Surrogate-model predictions

Task: estimate the estimated r²SCAN+rVV10 result for HfB2(0001)/Ta2N(10-10).
Answer: work of separation 4.53 J/m²

Task: estimate the estimated r²SCAN+rVV10 result for BaAgSb(0001)/LaOS(111).
Answer: work of separation 0.93 J/m²

Q: What does estimated r²SCAN+rVV10 give for Ga(100)/BeSiN2(010) (remark: this method failed a lab check: work of separation)?
A: The work of separation is 1.35 J/m².

Task: estimate the estimated r²SCAN+rVV10 result for Pd(100)/PdSe2(001) (remark: this method failed a lab check: work of separation).
Answer: work of separation 1.81 J/m²

Task: estimate the estimated r²SCAN+rVV10 result for InN(0001)A/Rb2PtCl6(111).
Answer: work of separation 0.87 J/m²

Q: What does estimated r²SCAN+rVV10 give for Lu2Sn2O7(110)/LiAlGe(110)?
A: The work of separation is 1.42 J/m².

Task: estimate the estimated r²SCAN+rVV10 result for I4/mmm In(001) on P63/mmc Zr(10-10).
Answer: work of separation 2.51 J/m²

Q: What does estimated r²SCAN+rVV10 give for BaPbO3(110)/BaMg2As2(0001)?
A: The work of separation is 1.51 J/m².